ML-HSE06+SOC predicts that the Ga0.8125In0.1875As–Ge0.1875Si0.8125 heterointerface, strained to In0.9375Al0.0625As (001) has an estimated second layer's gap of 0.214 eV.